LaCd3 has an ML-estimated Debye temperature θ_D of approximately 206 kelvins.
SmHg2 has an ML-estimated energy of formation of approximately -0.78 eV per atom.
CuSnRh has an ML-estimated average volume per atom of approximately 15.1 Å³/atom.
PtBr2 has an ML-estimated zero-frequency dielectric constant of approximately 6.0.
hexagonal LaTl5 (P63/mmc) has an ML-estimated a lattice parameter of approximately 0.508 nm.
In0.99Ga0.04N0.96P0.01 has an ML-estimated band gap of approximately 0.91 eV.
Mg2.28Cu0.72B2O6 has an ML-estimated band gap of approximately 3.52 eV.
Fe5Si has an ML-estimated Vickers hardness of approximately 692 HV.
CuSr(SO4)2 has an ML-estimated band gap of approximately 5.20 eV.
K2PbI6 has an ML-estimated electron effective mass of approximately 0.59 m₀.
SmNiBN [P4/nmm] has an ML-estimated Debye temperature θ_D of approximately 423 kelvins.
I5Ni4Pt has an ML-estimated Young's modulus of approximately 22.7 GPa.